monoclinic NaRb3Mg2Sn2 [No. 6] by ML-r2SCAN shifted to the HSE06 gap -> refractive index at long wavelengths 3.44
triclinic Rb2Sc2ZrS6 [No. 1] by ML-r2SCAN+rVV10 shifted to the HSE06 gap -> refractive index at long wavelengths 2.32
triclinic C18H15ClYO3P [No. 2] by ML-r2SCAN+rVV10 shifted to the HSE06 gap -> refractive index at long wavelengths 1.79
monoclinic ZnGaScTe2S2 [No. 5] by ML-r2SCAN+rVV10 shifted to the HSE06 gap -> refractive index at long wavelengths 2.67
NaSn2(PSe4)3 [R-3] by ML-r2SCAN shifted to the HSE06 gap -> refractive index at long wavelengths 2.72
monoclinic Ba2AlAmO5 [No. 4] by ML-r2SCAN shifted to the HSE06 gap -> refractive index at long wavelengths 1.90
orthorhombic Sn5Ge3Ru2S10 [No. 36] by ML-r2SCAN+rVV10 shifted to the HSE06 gap -> refractive index at long wavelengths 3.46
triclinic Fe3Cr2Ti(NO4)6 [No. 1] by ML-r2SCAN+U shifted to the HSE06 gap -> refractive index at long wavelengths 1.90